ML estimates for real and hypothetical materials

| Compound | Space group | Theory | α_direct at λ = 589 nm [per μm] |
|---|---|---|---|
| AgAs2Se3Cl | P21/m | ML-r²SCAN+rVV10 shifted to the HSE06 gap | 16.8 |